formula	space group	theory	result
Cl dissolved in Al at 900 K	-	ML-r2SCAN	free energy change per solute atom on segregation from the bulk to grain boundaries -1.38 eV
Sc<sub>3</sub>Ir<sub>2</sub>RhGa<sub>3</sub>	No. 189	ML-r2SCAN	shear modulus of elasticity 43.8 GPa